Formula; Theory; Remark; Ideal work of separation (W_sep) [J/m^2]
Fm-3m LaH2(110) on F-43m GaAs(110); ML-r2SCAN+rVV10; this method failed a lab check; 1.63